Estimates, from a fitted model

For each compound: ML-estimated static dielectric constant; ML-estimated enthalpy of formation from the elements [eV per atom]; ML-estimated band gap [electron-volts]; ML-estimated elastic modulus [GPa]; ML-estimated Debye temperature Θ_D [K]
TbSeO4 10, -2.31, 5.0, 112, 370
ZnRu2O5 15, -1.29, 0.75, 146, 420
BaTiSn3O9 21, -2.45, 3.5, 167, 440
BaLu4Si5O17 9, -3.53, 6.8, 156, 440
Bi2Pd(SeO3)4 13, -1.01, 2.3, 43.1, 230
RbAl(GeO3)2 (No. 15) 7.5, -2.40, 5.3, 125, 460
LiAl0.31Co0.69O2 11, -2.11, 2.4, 218, 640
Ta2Ni2O7 (No. 227) 20, -2.42, 3.3, 233, 470
ZrBi12O20 48, -1.47, 3.1, 80, 250
RuTl3O3 19, -0.83, 1.0, 33.9, 150
Sr0.97Ca0.03MnO3 60, -2.57, 2.4, 195, 510
Na2BiPWO8 15, -2.19, 3.3, 77, 320
N0.75Si0.25 5.8, -0.24, 5.4, 162, 740
BaTe2S5 16, -0.63, 1.9, 30.9, 180
Sr3NiPtS6 (No. 167) 13, -1.48, 1.1, 76, 270
Re0.01Hf0.99I4 6.8, -0.96, 2.1, 17.6, 100